At the ML-HSE06 + spin-orbit coupling level, a Si/Ge0.21875Si0.78125 heterostructure on a (001) Si0.9375Sn0.0625 substrate (remark: this method failed a lab check) shows a hole barrier from the first layer into the second of -0.11 eV.
According to ML-HSE06 + spin-orbit coupling, an InSb0.1875P0.8125/AlP0.375As0.625 heterostructure on a (110) GaSb substrate (remark: this method failed a lab check) has an electron barrier from the first layer into the second of 0.28 eV.
At the ML-r²SCAN+rVV10 level, VITe4 in bilayer form (remark: this method failed a lab check) shows a work of separation of 0.300 J/m².
According to ML-r²SCAN+U, LaCrNbO6 (space group P-31c) has an electron effective mass of 4.4 electron masses.
At the ML-r²SCAN+rVV10 level, monolayer WSSe (S side down) contacted by In(101) shows a unrelaxed work of separation of 0.42 J/m².
At the ML model of the study of adsorption in HSE06+D4 (starting from r²SCAN+rVV10's structures) level, a (211) slab of Nb-Pt compound Nb3Pt (space group #223) shows an adsorption energy of O by HSE06+D4 of -2.81 eV.
According to ML-r²SCAN, a (011) slab of HfV3B4 (hafnium vanadium boride) (space group #25) has a work function of 4.04 eV.
According to ML-r²SCAN, Ni2Al2P (nickel aluminum phosphide) (space group #164) has a plasma frequency of 5.09 eV.
According to ML-r²SCAN, quasi-harmonic to first order, ScTa3Cr2N5 (scandium tantalum chromium nitride) (space group #84) has a mean linear thermal expansion at 300 K by r2SCAN of 5.7 10⁻⁶/K.
According to ML-r²SCAN+rVV10, a GaSe(0001) [P63/mmc]/bcc Ta(110) junction (remark: this method failed a lab check) has a work of separation of 1.88 J/m².
According to ML-r²SCAN, Au5Sn on BP(110) has an interface energy of 1.31 J/m².
According to ML-r²SCAN with HSE06 band edges, the ErGa2/β-Ga2O3(100) interface (remark: this method failed a lab check; 4f levels left out) has an electron barrier of -0.01 eV.
At the ML-r²SCAN+U and HSE06 level, Ba2Mn9V20O39 (space group P3121) shows a static dielectric constant of 15.2.
According to ML-r²SCAN+U+rVV10, NiGa2Cl8 (space group C2/c) has an estimated band gap of 3.31 eV.
At the ML-r²SCAN+rVV10 level, La4SiSbTe2 (space group #10) shows a plasma frequency of 3.05 eV.
According to ML-r²SCAN+rVV10 with HSE06 band edges, CuAu(101)/TiO2-terminated SrTiO3(001) has an electron barrier of 0.42 eV.